Estimates, from a fitted model

# ML-estimated energy gap [eV]; ML-estimated characteristic Debye temperature [kelvins]
Al<sub>1.8</sub>Sb<sub>0.2</sub>Se<sub>0.3</sub>: 1.18 330
Cs<sub>5</sub>O<sub>8</sub>P<sub>2</sub>Rb: 5.71 200
B<sub>15</sub>Rb: 0.87 1100
HfNd<sub>2</sub>Se<sub>5</sub>: 0.84 240
Bi<sub>2.4</sub>La<sub>0.6</sub>ClO<sub>4</sub>: 2.23 250
AlInO<sub>5</sub>Zn<sub>2</sub>: 3.59 480
BeCu2SnS4: 1.73 350
Li0.51Zn0.5Ge1.5Ga0.49N3: 3.38 590